According to ML-r2SCAN with hybrid band edges, amorphous Hf0.7Tb0.3O1.59N0.18 on GaN (remark: a learned potential made the glass; this method failed a lab check; 4f levels left out) has a conduction band discontinuity ΔEc (positive if higher in Hf₀.₇Tb₀.₃O₁.₅₉N₀.₁₈) of 1.58 eV.

At the ML-r2SCAN with hybrid band edges level, amorphous Al0.6Ge0.4O1.7 on GaN (remark: a learned potential made the glass; this method failed a lab check) shows a conduction band discontinuity ΔEc (positive if higher in Al₀.₆Ge₀.₄O₁.₇) of 1.88 eV.

At the ML-r2SCAN with hybrid band edges level, amorphous La₀.₈Mg₀.₂O₁.₄/GaAs (remark: a learned potential made the glass; this method failed a lab check) shows a conduction band discontinuity ΔEc (positive if higher in La₀.₈Mg₀.₂O₁.₄) of 1.98 eV.

According to ML-r2SCAN with hybrid band edges, amorphous Sr₀.₈Dy₀.₂O₁.₁/GaN (remark: a learned potential made the glass; this method failed a lab check; 4f levels left out) has a conduction band discontinuity ΔEc (positive if higher in Sr₀.₈Dy₀.₂O₁.₁) of 1.12 eV.

According to ML-r2SCAN with hybrid band edges, amorphous Ga₀.₈Hf₀.₂O₁.₆/4H-SiC (remark: a learned potential made the glass; this method failed a lab check) has a conduction band discontinuity ΔEc (positive if higher in Ga₀.₈Hf₀.₂O₁.₆) of -0.53 eV.

At the ML-r2SCAN with hybrid band edges level, amorphous Ta₀.₇Gd₀.₃O₂.₂/4H-SiC (remark: a learned potential made the glass; this method failed a lab check) shows a conduction band discontinuity ΔEc (positive if higher in Ta₀.₇Gd₀.₃O₂.₂) of 0.30 eV.

At the ML-r2SCAN with hybrid band edges level, amorphous Hf0.8Mg0.2O1.8 on 4H-SiC (remark: a learned potential made the glass; this method failed a lab check) shows a conduction band discontinuity ΔEc (positive if higher in Hf₀.₈Mg₀.₂O₁.₈) of 0.90 eV.

At the ML-r2SCAN with hybrid band edges level, amorphous BeMgO₂/MoS₂ monolayer (remark: a learned potential made the glass; this method failed a lab check) shows a conduction band discontinuity ΔEc (positive if higher in BeMgO₂) of 3.54 eV.